# Output of a DFT surrogate for materials that may not exist (not calculations)

Task: estimate the ML-r2SCAN+rVV10 with HSE06 band edges result for single-layer GaTe on a NiTe$_2$ electrode (remark: this method failed a lab check).
Answer: n-SBH 0.92 eV

Task: estimate the ML-r2SCAN+rVV10 with HSE06 band edges result for single-layer WSSe (S side down) on a Zn(0001) electrode (remark: this method failed a lab check).
Answer: n-SBH 0.37 eV

Q: What does ML-r2SCAN+rVV10 with HSE06 band edges give for single-layer Sb$_2$Te$_3$ on a Mo(110) electrode (remark: this method failed a lab check)?
A: The n-SBH is -0.27 eV.

Q: What does ML-r2SCAN+rVV10 with HSE06 band edges give for monolayer BiOI on Re(0001) (remark: this method failed a lab check)?
A: The n-SBH is -0.63 eV.

Task: estimate the ML-r2SCAN+rVV10 with HSE06 band edges result for single-layer phosphorene on a Cu(110) electrode (remark: this method failed a lab check).
Answer: n-SBH 0.44 eV

Task: estimate the ML-r2SCAN+rVV10 with HSE06 band edges result for single-layer GaS on a Tl(10-10) electrode (remark: this method failed a lab check).
Answer: n-SBH 0.36 eV

Task: estimate the ML-r2SCAN+rVV10 with HSE06 band edges result for single-layer SnO on a Ti(0001) electrode (remark: this method failed a lab check).
Answer: n-SBH 1.63 eV

Q: What does ML-r2SCAN+rVV10 with HSE06 band edges give for monolayer WSSe (S side down) on Sb(01-12) (remark: this method failed a lab check)?
A: The n-SBH is 0.38 eV.